Tl2AgLaCl6 (space group Fm-3m) was studied in ML-r2SCAN+rVV10, where its shear modulus G equals 8 GPa. Within ML-r2SCAN with HSE06 band edges, a Ba interstitial in trigonal Ba3P6O6N8 (space group P-3) (growth conditions most conducive to defect formation) (remark: further charges may be stable) is found to have a defect formation energy E^f for a mid-gap Fermi level of 6.7 eV. Within ML-DFT-HSE06, a Nb atom occupying a Ca lattice site in baghdadite (ZrCa3Si2O9) (remark: further charges may be stable) is found to have an E(+/0) - E_VBM of 4.7 eV. Within ML-r2SCAN+rVV10 with HSE06 band edges, CoAl (110) on an YAlO3 (100) substrate is found to have an n-type Schottky barrier of 3.2 eV. Within ML-DFT-r2SCAN, triclinic MoMn3N (space group P-1) is found to have an E_f of -0.3 eV atom⁻¹. Within ML-DFT-r2SCAN, K in W at 500 K is found to have a free energy of grain boundary segregation of -2.7 eV. cubic AuIn31N32 (space group Pm-3m) was studied in ML-DFT-r2SCAN, where its shear modulus G equals 103 GPa. Within ML-HSE06 with spin–orbit coupling, the junction between In0.125Ga0.875As0.125Sb0.875 and In0.625Al0.1875Ga0.1875As0.875Sb0.125, strained to GaSb (001) (remark: this method failed a lab check) is found to have a VBO (In0.125Ga0.875As0.125Sb0.875 − In0.625Al0.1875Ga0.1875As0.875Sb0.125) of 0.4 eV. Within ML-r2SCAN with HSE06 band edges, the Nb3Ga/ZnO (10-10) contact (remark: this method failed a lab check) is found to have an n-type Schottky barrier of -0.1 eV. cubic CuNaSe (space group F-43m) was studied in ML-DFT-r2SCAN, where its compression modulus equals 51 GPa. Within ML-DFT-HSE06, the (041) surface of orthorhombic LaBaO2Cl (space group Cmcm) (from the bulk band edges) is found to have an E_vac − E_VBM of 5.2 eV. Within ML-DFT-r2SCAN, a-(P2O5)0.602(In2O3)0.168(GeO2)0.23 (remark: a learned potential made the glass) is found to have a static relative permittivity of 6.3. BaTl2TiF8 (space group C2) was studied in ML-DFT-r2SCAN, where its conduction-band effective mass equals 20 mₑ. An isolated Ni solute atom in cubic Ta (space group Im-3m) was studied in ML-DFT-r2SCAN, where its solution energy relative to the elemental solute equals 0.2 eV. Within ML-r2SCAN+rVV10, the (100) surface of tetragonal In16BeGe7Te32 (space group I-4) is found to have an E_vac − E_VBM of 5.0 eV. Within ML-DFT-r2SCAN, a-(In2O3)0.358(SiO2)0.507(Ga2O3)0.134 (remark: a learned potential made the glass) is found to have a static relative permittivity of 11. Within ML-RPBE, the (0001) surface of trigonal Ga4Y2O9 (space group P-3c1) is found to have a RPBE adsorption energy of O of 3.1 eV. Within ML-r2SCAN on a learned potential's paths, Li migration by the vacancy mechanism in Li3VO4 (space group C2/c) (charge: 1, path: the easiest) is found to have a migration energy of 0.5 eV. Within ML-DFT-r2SCAN, the (105) surface of tetragonal TiIr2Rh2 (space group I4/mmm) is found to have a H adsorption energy (r2SCAN) of -0.8 eV. Within ML-DFT-r2SCAN, MgPd2Sb2 (space group Pmmn) (remark: without LO-TO splitting) is found to have a maximum zone-center phonon frequency (no LO-TO splitting) of 233 cm^-1. Within ML-r2SCAN+rVV10, monoclinic ZnAgKCl4 (space group P2_1/m) is found to have a hole eff. mass of 2.4 mₑ. a rhombohedral ScBO3 (10-11)/monoclinic HfO2 (10-1) heterostructure was studied in ML-r2SCAN+rVV10 with HSE06 band edges, where its VBO (ScBO3 − HfO2) equals -0.6 eV. rhombohedral Ti5Sc5Hf6C20N4 (space group R-3m) was studied in ML-DFT-r2SCAN, where its E_f equals -1.0 eV atom⁻¹. Within ML-DFT-r2SCAN, tetragonal ZnPdRhTi (space group I-4m2) is found to have a predicted E_gap of 0.0 eV.